ML estimates for real and hypothetical materials (not calculations):

formula, symmetry, theory, reflectivity at 650 nm [%]
Y2CoIr3 intermetallic, R-3, ML-DFT (r2SCAN), 62.6
Rh8Sn2Sc19Zr2Mg, P2/m, ML-DFT (r2SCAN), 51.6